Ba2Mg2Ga3PdN (space group P3m1) | ML-DFT-r2SCAN | modulus of rigidity: 25.0 GPa
SbMnScO5 (space group Pbam) | ML-r2SCAN+U | modulus of rigidity: 69 GPa
Ca5La2Ga4Si3Pd11 (space group R-3m) | ML-DFT-r2SCAN | modulus of rigidity: 36.2 GPa
AlSrSc2Pd4 (space group Immm) | ML-DFT-r2SCAN | modulus of rigidity: 29.3 GPa